# Machine-learning estimates for known or invented materials (not calculations)

At the ML-DFT-r2SCAN level, a solid solution of strontium in palladium at a temperature of 800 K shows a segregation free energy at grain boundaries (ΔF_seg) of -1.01 eV. At the ML-DFT-r2SCAN level, a solid solution of palladium in cobalt at a temperature of 500 K shows a segregation free energy at grain boundaries (ΔF_seg) of -0.31 eV. According to ML-DFT-r2SCAN, Ni in Ti at 800 K has a segregation free energy at grain boundaries (ΔF_seg) of -0.63 eV. At the ML-DFT-r2SCAN level, a solid solution of gallium in titanium at a temperature of 800 K shows a segregation free energy at grain boundaries (ΔF_seg) of -0.25 eV. At the ML-DFT-r2SCAN level, O in Cu at 500 K shows a segregation free energy at grain boundaries (ΔF_seg) of -0.87 eV. According to ML-DFT-r2SCAN, a solid solution of magnesium in tantalum at a temperature of 500 K has a segregation free energy at grain boundaries (ΔF_seg) of -0.65 eV. At the ML-DFT-r2SCAN level, Sb in Cu at 800 K shows a segregation free energy at grain boundaries (ΔF_seg) of -0.71 eV. According to ML-DFT-r2SCAN, Zn in W at 400 K has a segregation free energy at grain boundaries (ΔF_seg) of -0.93 eV. At the ML-DFT-r2SCAN level, a solid solution of vanadium in cobalt at a temperature of 800 K shows a segregation free energy at grain boundaries (ΔF_seg) of -0.18 eV. According to ML-DFT-r2SCAN, F in Ag at 650 K has a segregation free energy at grain boundaries (ΔF_seg) of -0.61 eV. At the ML-DFT-r2SCAN level, a solid solution of strontium in silver at a temperature of 850 K shows a segregation free energy at grain boundaries (ΔF_seg) of -0.84 eV. According to ML-DFT-r2SCAN, a solid solution of indium in aluminum at a temperature of 500 K has a segregation free energy at grain boundaries (ΔF_seg) of -0.51 eV.